Estimates for ideal, clean interfaces

Calculations on a NbGa$_3$(001) (I4/mmm)/ZnAl$_2$O$_4$(100) (Fd-3m) junction with ML-predicted r2SCAN+rVV10 (remark: this method failed a lab check: work of separation) yield an ideal work of separation (W$_{sep}$) of 1.4 J/m2.